Values estimated by a neural network for real and hypothetical materials (not simulated directly).

Calculations on Bi6Eu2Rb3K8F38 (space group P-1) with ML-GW (G0W0 from HSE06) yield a predicted band gap of 2.26 eV.
With ML-r2SCAN+rVV10, we obtain for a (010)-oriented IrLaSb2 surface (space group Cmmm) a WF of 4.39 eV.
Calculations on H vacancy (V_H) diffusion in C12H18O2 (space group P-1) (ion charge: 3, path: the easiest) with ML-r2SCAN on a learned potential's paths yield a migration barrier Em of 0.60 eV.
Calculations on the Al0.125Ga0.875As/Al0.75Ga0.25As0.875P0.125 interface (substrate: GaAs(001)) with ML-HSE06 + SOC (remark: this method failed a lab check) yield a band offset VBM(Al0.125Ga0.875As) − VBM(Al0.75Ga0.25As0.875P0.125) of 0.42 eV.